None of the values below was calculated or measured; each is a machine-learned estimate of what the named method would yield. Some random noise has been added.

Evaluating the neutral-state binding energy for Se occupying one N site and an extra Pd atom between lattice sites in adjacent positions in the cubic BN lattice with ML-HSE06 gives 0.2 eV.
Within ML-HSE06, the binding energy (cost of moving the two defects far apart, all species neutral) for the 1NN complex of B substituting for Hf with the Al-on-Hf substitution in HfO2 (Pca21) comes to about 1.2 eV.
Evaluating the binding energy (drop in energy from two distant neutral defects to one neutral pair) for a single C atom replacing S as a nearest neighbour of one La atom in place of a host Zn atom in zinc-blende ZnS with ML-HSE06 gives about 3.7 eV.
The ML-HSE06 data give the pair stabilization energy (energy saved by combining two neutral defects into a neutral complex) for a single Pt atom replacing La directly beside a single Li atom replacing La in La2O3 (P-3m1) as 0.0 eV.
When the nearest-neighbour pair of Sn on the Ga sublattice and an interstitial Pd atom in zinc-blende GaAs is treated with ML-HSE06, the defect-pair binding energy (all species neutral, positive for attraction) is about 0.4 eV.
The ML-HSE06 prediction for the binding energy of S substituting for Mo immediately neighbouring an added Fe atom on top of the layer in monolayer MoTe2 (remark: all defects neutral) is about 1.39 eV.
The complex binding energy (sum of the two neutral formation energies minus that of the neutral pair) for a complex of Na at an interstitial site and substitutional Ga on the La site at nearest-neighbour separation in hexagonal La2O3, according to ML-HSE06, is about 1.2 eV.
Turning to the 1NN complex of H substituting for Mo with O at a site normally held by Mo in monolayer MoTe2, the ML-HSE06 binding energy (separated minus paired, all defects neutral) amounts to 0.4 eV.
ML-HSE06 puts the pair binding energy (neutral charge states, negative if unbound) for the Hf adatom paired with a single Cr adatom at nearest-neighbour distance in monolayer MoSe2 at 2.1 eV.
In the case of a vacant F site adjacent to the Nb-on-Ca substitution in CaF2 (Fm-3m), the pair binding strength (energy by which the neutral pair lies below its separate neutral constituents) from ML-HSE06 is about -1.01 eV.
The ML-HSE06 value of the complex binding energy (sum of the two neutral formation energies minus that of the neutral pair) for the first-neighbour pair formed by a single Ta atom replacing Zn and Li on the Ga sublattice in crystalline InGaZnO4, with Ga and Zn ordered in rows is about 4.6 eV.
Result for a complex of the Au_i defect and interstitial C at nearest-neighbour separation in α-Al2O3, ML-HSE06 level, neutral-pair binding energy: 2.1 eV.
At the ML-HSE06 level, the binding energy for a vacant Sc site in the first coordination shell of the Sn-on-Sc substitution in Sc2O3 (remark: all defects neutral) is 4.4 eV.
What does ML-HSE06 give for the defect binding energy (pair and separate parts all uncharged, positive means bound) of a defect pair in monolayer MoS2 with an added Nb atom on top of the layer next to an added F atom on top of the layer? 4.2 eV.
Applied to Ni occupying one Al site in the first coordination shell of an interstitial Cu atom in AlAs (F-43m) (remark: all defects neutral), ML-HSE06 gives the binding energy as 0.4 eV.
